{"formula": "monoclinic Tb3CoC4", "sg": "C2/m", "xc": "ML-DFT (r2SCAN)", "E_form [eV per atom]": -0.41}
{"formula": "orthorhombic HfBi", "sg": "Pmmn", "xc": "ML-DFT (r2SCAN)", "K0 [GPa]": 32.6}